Calculated results with some random noise added

approximate r²SCAN gives interstitial oxygen (O$_{i}$) diffusion in fcc gold a migration barrier for 3D percolation of 1 eV.

approximate HSE gives a magnesium-for-gallium substitution adjacent to a gallium monovacancy (Mg$_{Ga}$–V$_{Ga}$) in β-gallium oxide (remark: Mg_Ga–v_Ga(-4) may not be converged; Mg_Ga–v_Ga can rearrange into a lower defect; v_Ga can rearrange into a lower defect) an E$_{bind}$ (energy released on pairing) for n-type limit, E$_F$ = E$_c$ of -0.9 eV.

approximate HSE predicts that an aluminum monovacancy adjacent to a hydrogen interstitial defect (V$_{Al}$–H$_{i}$) in rhombohedral perovskite lanthanum aluminate (remark: the host may rearrange around v_Al–H_i(+1); the host may rearrange around v_Al–H_i(0)) has an ε(+/0) − E$_v$ of 1.13 eV.

approximate HSE gives a lanthanum-for-calcium substitution adjacent to a lanthanum-for-calcium substitution (La$_{Ca}$–La$_{Ca}$) in calcium fluoride (Fm$\bar{3}$m) an E$_{bind}$ (energy released on pairing) for (La$_{Ca}$–La$_{Ca}$) (q = +1) from La$_{Ca}$ (q = 0) + La$_{Ca}$ (q = +1) of 0.65 eV.

approximate r²SCAN gives diffusion of oxygen-site chlorine via oxygen vacancies in corundum alumina (singly positive) (remark: At the highest saddle the closed shell isn't the lowest electronic state) a (0 0 1) in-plane migration barrier of 5.11 eV.

approximate HSE predicts that a silicon-for-gallium substitution adjacent to a tin-for-indium substitution (Si$_{Ga}$–Sn$_{In}$) in IGZO (P2/m) (ordered arrangement of the alloy atoms) has an E$_{bind}$ (energy released on pairing) for p-type limit, E$_F$ = E$_v$ of -0.71 eV.

approximate HSE gives Al on Hf's site next to Si on Hf's site in monoclinic HfO2 (P21/c) an E$_{bind}$ (energy released on pairing) for (Al$_{Hf}$–Si$_{Hf}$) (q = -1) from Al$_{Hf}$ (q = -1) + Si$_{Hf}$ (q = 0) of 0.93 eV.

approximate HSE gives Mg on Zr's site next to N on O's site in monoclinic ZrO2 (P21/c) an ε(2+/+) − E$_v$ of 1.97 eV.